| crystal | space group | case | theory | remark | result |
|---|---|---|---|---|---|
| Ca (001) on corundum-structured Al2O3 (01−12) | - | - | ML-r2SCAN+rVV10 with HSE06 band edges | - | Schottky barrier height for electrons 2.8 eV |
| MoSi2 (001)/Ga2AsP (100) [zincblende (110)] junction | - | - | ML-r2SCAN+rVV10 | this method failed a lab check | W_sep 1.6 J/m^2 |
| Ba2Ga7Sn(111) surface | P-4m2 | - | ML-r2SCAN+rVV10 | - | E_vac − EF 3.6 eV |
| amorphous Ge13Se87 | - | - | ML-r2SCAN+D3 | a learned potential made the glass | estimated band gap (tail states excluded) 1.7 eV |
| Co2GeMo2Ru3Pt6 | Amm2 | - | ML-r²SCAN | - | ΔHf -0.2 eV/atom |
| CaAu2O4 | P-3 | - | ML-r²SCAN | - | r2SCAN high-frequency relative permittivity 5.7 |
| Ca5Si9Ge3C36 | P31m | - | ML-r2SCAN+rVV10 | - | incompressibility 121 GPa |
| Sn | Fd-3m | Al in dilute solid solution | ML-r²SCAN | - | heat of solution with respect to the pure elemental solute 0.4 eV |
| La2Pd4In3Rh | P-4m2 | - | ML-r²SCAN | - | G 18 GPa |
| ordered MgZr0.5Ti0.5N2 | Pc | - | ML-HSE | - | estimated VBM–CBM gap 3.1 eV |
| La6Nb4AlGa6Ni | P4/m | - | ML-r²SCAN | - | ωp 2.1 eV |
| TaNi/HfO2 gate stack | - | - | ML-r²SCAN | a learned potential made the glass | unrelaxed work of separation 3.0 J/m^2 |
| IrCoRhGa | F-43m | - | ML-r²SCAN | - | ΔHf -0.3 eV/atom |
| Rh (111) on LaOBr (001) | - | - | ML-r2SCAN+rVV10 | this method failed a lab check | W_sep 0.6 J/m^2 |
| RbNdS2 (0001)/cubic GeTe (110) | - | - | ML-r2SCAN+rVV10 with HSE06 band edges | 4f levels left out | VBO (film − the substrate) 0.0 eV |
| Li3Pm2ErTe6 | C2/m | neutral Te vacancy, Te-rich | ML-r2SCAN+rVV10 | - | defect formation enthalpy ΔHf 4.0 eV |